Estimates from a network trained on simulations for possibly hypothetical materials

Compound, Theory, Remark, Effective work function [eV]
crystalline CuTa on amorphous Al2O3 with 2 O/nm² between them, ML-DFT-r2SCAN, a learned potential made the glass; this method failed a lab check, 4.1
a-HfO2/PtW interface, ML-DFT-r2SCAN, a learned potential made the glass; this method failed a lab check, 4.4
Re3Co on amorphous SiO2, ML-DFT-r2SCAN, a learned potential made the glass; this method failed a lab check, 4.3
"a-HfO2/crystalline W3Ir interface, with 4.5 O/nm² at the interface", ML-DFT-r2SCAN, a learned potential made the glass; this method failed a lab check, 4.5